Approximate values from a learned model

compound & space group & system & functional & EA [eV] \\
\hline
monoclinic Mg$_5$C$_2$O$_8$F$_2$ & P2$_1$/c & (001)-oriented surface, from the bulk band edges & ML-r2SCAN & 1.47 \\
GeSi8C9 & Imm2 & (010) surface, from the bulk band edges & ML-HSE06 & 3.59 \\
triclinic calcium pyrosulfate (CaS$_2$O$_7$) & P-1 & (011)-oriented surface, from the bulk band edges & ML-r2SCAN & 2.56 \\
rhombohedral potassium hexafluoroaurate (KAuF$_6$) & R-3 & (11-20)-oriented surface, from the bulk band edges & ML-r2SCAN & 6.76 \\
cubic VAs$_7$O$_{20}$ & I2$_1$3 & (110)-oriented surface, from the bulk band edges & ML-r²SCAN+rVV10 & 7.50 \\
monoclinic Zn$_2$Cd$_7$HgTe$_{10}$ & Cc & (010)-oriented surface, from the bulk band edges & ML-r²SCAN+rVV10 & 4.39 \\
monoclinic Ca$_9$Cu$_2$Zn$_4$O$_{14}$ & C2/m & (100)-oriented surface, from the bulk band edges & ML-r2SCAN & 1.55 \\
orthorhombic cadmium metagermanate (CdGeO$_3$) & Cmcm & (001)-oriented surface, from the bulk band edges & ML-HSE06 & 4.97 \\
monoclinic KYPbS$_4$ & P2$_1$ & (001)-oriented surface, from the bulk band edges & ML-r²SCAN+rVV10 & 2.53 \\
orthorhombic trisodium phosphate (Na$_3$PO$_4$) & Pmn2$_1$ & (010)-oriented surface, from the bulk band edges & ML-HSE06 & -0.11 \\
cubic zirconium vanadate (ZrV$_2$O$_7$) & Pa-3 & (100)-oriented surface, from the bulk band edges & ML-r2SCAN & 6.22 \\
rhombohedral TlYSe$_2$ & R-3m & (01-18)-oriented surface, from the bulk band edges & ML-HSE06 & 2.84 \\
triclinic Cu$_4$Ga$_3$BSe$_8$ & P-1 & (21-1)-oriented surface, from the bulk band edges & ML-HSE06 & 3.97 \\
hexagonal silver cobalt oxide (AgCoO$_2$) & P6$_3$/mmc & (10-11)-oriented surface, from the bulk band edges & ML-r²SCAN+U & 3.52 \\
orthorhombic PbMgF$_4$ & Cmc2$_1$ & (010)-oriented surface, from the bulk band edges & ML-HSE06 & 1.68 \\
Ba4CaU3O12 & C2/m & (10-1) surface, from the bulk band edges & ML-r²SCAN+U & 1.89 \\